| compound | symmetry | theory | bulk modulus [GPa] |
|---|---|---|---|
| Cu3O2F2 | P2_1/c, no. 14 | ML-r²SCAN | 101 |